Every entry in this file is a machine-learned estimate of what the listed functional would return, not a calculated or measured result. Some random noise has been added.

When the first-neighbour pair formed by Br at a site normally held by Ge and one Mn atom in place of a host Ge atom in germanium is treated with ML-estimated HSE06, the neutral binding energy (referenced to the two isolated neutral defects, positive if pairing is favoured) is about 1.7 eV.
In the case of an interface holding N at a dose of 1.3e15 cm^-2 between TiN(001) and N-ended Ta2N(-12-11) (ε-Fe2N structure) (remark: not checked against measurements), the interfacial work of separation (both surfaces relaxed, impurity retained by the one that binds it more strongly) from ML-estimated r2SCAN is 0.1 J/m2.
We consider bulk 2H-WS2 with the vanadium-on-W substitution sitting right next to a single Ni interstitial, for which the ML-estimated HSE06 binding energy (neutral pair relative to its separate neutral parts, positive if bound) is 1.3 eV.
For the pairwise binding energy of the Na_i defect with Ca on a host lattice site as its nearest neighbour in germanium (remark: all defects neutral), ML-estimated HSE06 yields about 1.86 eV.
The predicted pair dissociation energy (energy needed to split the neutral pair into isolated neutral defects) for Si (Fd-3m) with a substitutional Ga atom sitting right next to a single S atom replacing Si, using ML-estimated HSE06, is 2.17 eV.
